compound & method & remark & predicted Tauc-plot optical bandgap [eV] \\
\hline
amorphous Al56Nb26Hf18 oxide & ML-r²SCAN with HSE06's shift & a learned potential made the glass; this method failed a lab check & 4.4 \\
a-Si0.58B0.18Zr0.17Y0.07O1.88 & ML-r²SCAN with HSE06's shift & a learned potential made the glass; this method failed a lab check & 6.0 \\
a-Ge0.37Se0.47S0.16 & ML-r²SCAN with HSE06's shift & a learned potential made the glass; this method failed a lab check & 1.5 \\
a-La0.87Hf0.07Ba0.06O1.5 & ML-r²SCAN with HSE06's shift & a learned potential made the glass; this method failed a lab check & 4.9 \\
amorphous Si54Al33Nb13 oxynitride with 23% N & ML-r²SCAN with HSE06's shift & a learned potential made the glass; this method failed a lab check & 4.0 \\
amorphous silicon yttrium oxynitride (Y/(Si+Y) = 0.17, N/(N+O) = 0.6) & ML-r²SCAN with HSE06's shift & a learned potential made the glass; this method failed a lab check & 4.6 \\
a-Zr0.08Sb0.34Se0.55S0.03 & ML-r²SCAN with HSE06's shift & a learned potential made the glass; this method failed a lab check & 1.4 \\
a-Al0.6Si0.19B0.13P0.08O1.68 & ML-r²SCAN with HSE06's shift & a learned potential made the glass; this method failed a lab check & 6.4 \\